Output of a DFT surrogate for known or invented materials (not simulated directly)

We ran ML-r²SCAN+rVV10 with HSE06 band edges on monolayer MoS2 on ZrSiS (remark: this method failed a lab check) and found that its electron barrier is 0.74 eV.
We ran ML-r²SCAN+rVV10 with HSE06 band edges on the Ru(0001)/single-layer SnSe₂ contact (remark: this method failed a lab check) and found that its electron barrier is 0.31 eV.
We ran ML-r²SCAN+rVV10 with HSE06 band edges on the Ag(110)/single-layer ZrSe₂ contact (remark: this method failed a lab check) and found that its electron barrier is 0.22 eV.
When the Ti(0001)/single-layer phosphorene contact is calculated with ML-r²SCAN+rVV10 with HSE06 band edges (remark: this method failed a lab check), the electron barrier is 0.84 eV.
We ran ML-r²SCAN+rVV10 with HSE06 band edges on monolayer arsenene on Au(100) (remark: this method failed a lab check) and found that its electron barrier is 0.73 eV.
We ran ML-r²SCAN+rVV10 with HSE06 band edges on monolayer BiOBr on Rh(100) (remark: this method failed a lab check) and found that its electron barrier is -0.38 eV.
We ran ML-r²SCAN+rVV10 with HSE06 band edges on the NbSe₂/single-layer WSi₂N₄ contact (remark: this method failed a lab check) and found that its electron barrier is 2.36 eV.
We ran ML-r²SCAN+rVV10 with HSE06 band edges on the In(101)/single-layer ZrS₂ contact (remark: this method failed a lab check) and found that its electron barrier is 0.28 eV.
We ran ML-r²SCAN+rVV10 with HSE06 band edges on the Pt₃Sn(111)/single-layer antimonene contact (remark: this method failed a lab check) and found that its electron barrier is 0.82 eV.
When the Ti₂CCl₂/single-layer BiOI contact is calculated with ML-r²SCAN+rVV10 with HSE06 band edges (remark: this method failed a lab check), the electron barrier is -0.04 eV.
We ran ML-r²SCAN+rVV10 with HSE06 band edges on monolayer antimonene on Pb(110) (remark: this method failed a lab check) and found that its electron barrier is 0.64 eV.
We ran ML-r²SCAN+rVV10 with HSE06 band edges on the In(101)/single-layer ZrNCl contact (remark: this method failed a lab check) and found that its electron barrier is 0.16 eV.